Rough figures, taken from calculations and perturbed at random

Task: estimate the approximate HSE06 result for O_Se–Ta_W in 2H-WSe₂.
Answer: transition level above valence band (0/-1) 0.21 eV

Task: estimate the approximate HSE06 result for N on O's site next to interstitial H in rutile SnO2 [P42/mnm].
Answer: transition level above valence band (+2/+1) 0.55 eV

Task: estimate the approximate HSE06 result for Au_Si–Cᵢ in Si (remark: Au_Si–C_i(-1) can rearrange into a lower defect; Au_Si–C_i can rearrange into a lower defect).
Answer: transition level above valence band (0/-1) 0.22 eV

Q: What does approximate HSE06 give for Al on Zr's site next to Ca on Zr's site in monoclinic ZrO2 [P21/c] (remark: the host may rearrange around Al_Zr–Ca_Zr(0); the host may rearrange around Al_Zr–Ca_Zr(-1))?
A: The transition level above valence band (0/-1) is 0.28 eV.

Task: estimate the approximate HSE06 result for F_O–F_O in tetragonal ZrSiO₄ [I4₁/amd] (remark: the host may rearrange around F_O–F_O(-1)).
Answer: transition level above valence band (-1/-2) 6.49 eV

Q: What does approximate HSE06 give for As_Si–S_O in quartz (SiO₂) [P3₂21]?
A: The transition level above valence band (+1/0) is 4.8 eV.

Q: What does approximate HSE06 give for N_O–V_O in alpha-Al₂O₃ [R3̄c]?
A: The transition level above valence band (+4/+3) is 0.64 eV.

Task: estimate the approximate HSE06 result for interstitial N next to interstitial N in wurtzite AlN [P63mc].
Answer: transition level above valence band (+1/0) 2.98 eV